Compound  Theory  Remark  Static dielectric constant
non-crystalline Sc₀.₅₇B₀.₃₂P₀.₁₁O₁.₆₁  ML-r²SCAN  a learned potential made the glass  11.5
non-crystalline Ta₀.₃₃Ti₀.₂₆Si₀.₂₃Mg₀.₁₈O₁.₉₈  ML-r²SCAN  a learned potential made the glass  14.2
amorphous Si49Sr35B16 oxynitride with 47% N  ML-r²SCAN  a learned potential made the glass  9.5
non-crystalline Hf₀.₅₄Si₀.₃₈La₀.₀₈O₁.₉₆  ML-r²SCAN  a learned potential made the glass  12.2
non-crystalline Ta₀.₅₃Hf₀.₄₁Si₀.₀₆O₂.₂₇  ML-r²SCAN  a learned potential made the glass  16.8
non-crystalline silicon aluminum oxynitride (Al/(Si+Al) = 0.49, N/(N+O) = 0.16)  ML-r²SCAN  a learned potential made the glass  6.68
amorphous Fe75Te25 oxide  ML-r²SCAN  a learned potential made the glass  16.6
non-crystalline Te₀.₃₆Sb₀.₂₉In₀.₂₃S₀.₁₂  ML-r²SCAN  a learned potential made the glass  36.1
non-crystalline Te₀.₆₉In₀.₂₅As₀.₀₆  ML-r²SCAN  a learned potential made the glass  27.2
non-crystalline Si₀.₆₅Te₀.₂₄Zn₀.₁₁O₁.₈₉  ML-r²SCAN  a learned potential made the glass  6.72
non-crystalline Si₀.₉₃Na₀.₀₇O₁.₈₉  ML-r²SCAN  a learned potential made the glass  4.22
amorphous Na57B40Zr3 oxide  ML-r²SCAN  a learned potential made the glass  6.77
non-crystalline Nb₀.₅₄Si₀.₄₆O₂.₂₇  ML-r²SCAN  a learned potential made the glass  10.2
amorphous Hf53Zr28La19 oxide  ML-r²SCAN  a learned potential made the glass  21.7
non-crystalline Sb₀.₃₇Te₀.₂₃Se₀.₂₂Si₀.₁₈  ML-r²SCAN  a learned potential made the glass  20.1
non-crystalline Al₀.₆₄Si₀.₂₇Nb₀.₀₉O₁.₇₃  ML-r²SCAN  a learned potential made the glass  7.8